Estimates from a network trained on simulations for real and hypothetical materials

ML-RPBE run on ThCr2Si2-type LaNi2As2, (101) slab finished: adsorption energy of H by RPBE = -0.06 eV
ML-r2SCAN meta-GGA run on Sr5(BO3)3Cl in C222_1, (101) slab finished: adsorption energy of F by r2SCAN = -0.23 eV
ML-RPBE run on nickel gallium silicide (Ni6Ga8Si) in R-3, (01-18) slab finished: adsorption energy of H by RPBE = -0.08 eV
an ML model of the study of adsorption in HSE06 (starting from r2SCAN's structures) run on Ti3Mg2Mo6In4C6 in P-3c1, (10-14) slab finished: adsorption energy of F by HSE06 = -1.94 eV
ML-RPBE run on Ac2CdTl in Fm-3m, (210) surface finished: adsorption energy of H by RPBE = -0.44 eV
ML-RPBE run on BaZn2As2 in Pnma, (201) surface finished: adsorption energy of H by RPBE = 0.35 eV
ML-BEEF-vdW, on RPBE's structures run on Zr5Ge3B in P6_3/mcm, (10-10) slab finished: adsorption energy of H by BEEF-vdW = -0.71 eV
an ML model of the study of adsorption in HSE06 (starting from r2SCAN's structures) run on intermetallic TiVPt14 in P4/mmm, (001) slab finished: adsorption energy of F by HSE06 = 0.54 eV
ML-RPBE run on intermetallic NiIr2 in Immm, (123) slab finished: adsorption energy of H by RPBE = -0.37 eV
ML-RPBE run on BaCH4 in Pnma, (010) slab finished: adsorption energy of H by RPBE = 0.80 eV
ML-r2SCAN meta-GGA run on barium molybdenum oxide (BaMo2O6) in Cmcm, (101) slab finished: adsorption energy of NH2 by r2SCAN = -0.77 eV
ML-r2SCAN meta-GGA run on calcium iridium sulfide (Ca2IrS5) in Pnma, (001) slab finished: adsorption energy of Cl by r2SCAN = -0.44 eV
ML-r2SCAN meta-GGA run on intermetallic Mn15Ag2Mo3 in P-42m, (001) slab finished: adsorption energy of NH3 by r2SCAN = -0.85 eV
ML-r2SCAN meta-GGA run on Cs3TiMnC29 in Pmm2, (010) surface finished: adsorption energy of N by r2SCAN = 1.49 eV
ML-r2SCAN meta-GGA run on TiBN2 in Pca2_1, (010) slab finished: adsorption energy of O by r2SCAN = -0.88 eV
ML-RPBE run on intermetallic Ca4Ga2Sn5 in P4mm, (001) slab finished: adsorption energy of O by RPBE = -0.65 eV